Estimates for ideal, clean interfaces

Crystal  Method  Remark  Work of separation [J/m²]
Pm-3m PrMg (100)/Pnma Sr2Si (001) junction  surrogate r²SCAN+rVV10  this method failed a lab check: work of separation  1.1
Fm-3m TiN (100)/I4/mcm Co2B (101) junction  surrogate r²SCAN+rVV10  -  2.4